Er6Ni5Si5I in I4/mmm was studied in ML-r2SCAN (remark: 4f levels left out), where its estimated electronic band gap equals 0.00 eV. Within ML-r2SCAN+rVV10 with HSE06 band edges, orthorhombic CuSbS₂ (001) on a hexagonal BeO (112̄0) substrate is found to have a valence-band offset (CuSbS₂ minus BeO) of 2.99 eV.